Crystal; Symmetry; Method; Electron-phonon resistivity at 300 K [μΩ cm]
Ba2CaSc5Hg2Bi7; Cm, no. 8; ML-PBEsol with spin–orbit coupling; 81